Estimates for ideal, clean interfaces

1. orthorhombic BaMgF<sub>4</sub>(010)/spinel ZnCr<sub>2</sub>O<sub>4</sub>(110) stack: estimated r2SCAN+rVV10 work of separation 0.88 J/m²
2. chalcopyrite CuBS<sub>2</sub>(110)/β-ThCl<sub>4</sub>(101) stack: estimated r2SCAN+rVV10 work of separation 0.22 J/m²
3. P4/nmm BaHI(001) on F-43m BeS(110): estimated r2SCAN+rVV10 work of separation 0.18 J/m²
4. Pm-3m FeRh(100) on F-43m GaN(100): estimated r2SCAN+rVV10 (remark: this method failed a lab check: work of separation) work of separation 4.09 J/m²
5. orthorhombic YGe(010)/bcc Cr(110) stack: estimated r2SCAN+rVV10 work of separation 3.13 J/m²
6. rhombohedral Bi(0001)/trigonal MgBe<sub>2</sub>N<sub>2</sub>(0001) stack: estimated r2SCAN+rVV10 (remark: this method failed a lab check: work of separation) work of separation 0.35 J/m²
7. film of AgMg(110) on rutile-structured IrO<sub>2</sub>(101): estimated r2SCAN+rVV10 (remark: this method has passed no lab check, and failed one on pairs that react) work of separation 2.77 J/m²
8. monoclinic Ni<sub>3</sub>Sn<sub>4</sub>(20-1)/orthorhombic Ag<sub>3</sub>PSe<sub>4</sub>(010) stack: estimated r2SCAN+rVV10 (remark: this method failed a lab check: work of separation) work of separation 1.36 J/m²